Machine-learning estimates, not calculations

3C-silicon carbide, As-H pair (As_Si–Hᵢ) / ML-estimated HSE06 hybrid DFT / Eb (energy released on pairing) for (As_Si-Hᵢ)⁰ from As_Si¹⁺ + Hᵢ¹⁻ 0.42 eV
monoclinic hafnia in P2₁/c, K-vacancy pair (K_Hf–Vac_O) / surrogate HSE06 hybrid DFT / Eb (energy released on pairing) for neutral defects 7.28 eV
diamond cubic Si in Fd-3m, F on Si's site next to interstitial Si / ML-estimated HSE06 hybrid DFT / Eb (energy released on pairing) for (F_Si-Siᵢ)⁰ from F_Si⁰ + Siᵢ⁰ 4.17 eV
gallium(III) nitride, Ca-Se pair (Ca_Ga–Se_N) / ML-predicted HSE06 hybrid DFT / Eb (energy released on pairing) for Fermi level at the conduction band minimum 0.4 eV
α-Al2O3 in R-3c, P on Al's site next to interstitial Cu / ML-estimated HSE06 hybrid DFT / Eb (energy released on pairing) for neutral defects 3.31 eV
monoclinic gallium(III) oxide, Mg-P pair (Mg_Ga–P_O) / ML-estimated HSE06 hybrid DFT / Eb (energy released on pairing) for (Mg_Ga-P_O)¹⁻ from Mg_Ga¹⁻ + P_O⁰ -0.26 eV
HfZrO4 in Pc, Sc on Hf's site next to interstitial O, an ordered alloy / ML-predicted HSE06 hybrid DFT / Eb (energy released on pairing) for neutral defects 0.67 eV
m-zirconium dioxide, Mn-Nb pair (Mn_Zr–Nb_Zr) / ML-HSE06 hybrid DFT / Eb (energy released on pairing) for (Mn_Zr-Nb_Zr)⁰ from Mn_Zr¹⁻ + Nb_Zr¹⁺ 0.33 eV
bixbyite indium(III) oxide, N-Y pair (N_O–Y_In) / ML-predicted HSE06 hybrid DFT / Eb (energy released on pairing) for (N_O-Y_In)⁴⁺ from N_O⁴⁺ + Y_In⁰ -0.19 eV